Learned estimates of DFT results for materials that may not exist (not first-principles results):

Compound	Space group	Functional	Formation enthalpy [eV/atom]
Ag2SeS4	P1	ML-DFT (r2SCAN)	0.0